Estimates, from a fitted model

For each compound: ML-estimated volume per atom [Å^3]; ML-estimated enthalpy of formation [eV/atom]; ML-estimated Debye temperature [K]
H5V3S3O 11.34 -0.78 397
Na2Ta2PbO7 13.14 -2.59 402
Tl3Cl4 30.4 -1.07 119
BaCuSi (P6_3/mmc, No. 194) 25.4 -0.38 242
KZn4As3 22.0 -0.37 232
Ca3Co7Ni2Sn3 16.35 -0.24 290
ZnCu3(SeCl2)2 21.9 -0.75 204
Sm2CoW2S2O14 13.25 -2.29 326